Machine-learning estimates, not calculations

According to ML-r²SCAN+rVV10, a film of Pm-3m YbIn (100) on Pnma Cd2GeAs4 (001) (remark: this method failed a lab check: work of separation) has a work of separation W_sep of 1.8 J m-2.